A fitted model's guesses for known or invented materials (not first-principles results):

ML-r2SCAN and r2SCAN+rVV10 run on Ag2B2TeSe3 (space group P21) finished: static dielectric constant κ = 10.2
ML-DFT (r2SCAN) run on Si6TeS2 (space group P4mm) finished: heat of formation = -0.09 eV per atom
ML-hybrid DFT (HSE06) run on Bi2Sn3Te6 (space group #166) finished: clamped-ion dielectric permittivity ε(∞) = 31.3
ML-r2SCAN+rVV10 run on In4GeAs2S (120) surface (space group #82) finished: surface energy per unit area = 0.70 J/m²
ML-r2SCAN+rVV10 with HSE06 band edges run on Pt(111) (Fm-3m) contact on TiPtGe(100) (F-43m) (remark: this method failed a lab check) finished: Schottky barrier to the conduction band = 1.13 eV
an ML model of a dielectric-dependent hybrid + SOC run on Sr0.5Pb0.5Zr0.75Ti0.25O3/LaAl0.5Sc0.5O3 on NdGaO3(001) (remark: this method failed a lab check) finished: hole barrier from Sr0.5Pb0.5Zr0.75Ti0.25O3 into LaAl0.5Sc0.5O3 = 1.12 eV
ML-r2SCAN+rVV10 run on Ta2TiGa2O10 (space group Cm) (remark: without LO-TO splitting) finished: highest Γ-point phonon frequency = 882 cm⁻¹
ML-DFT (r2SCAN) run on Hf4MnNb2Al2Ni7 (space group #129) finished: plasma energy ħω_p = 3.33 eV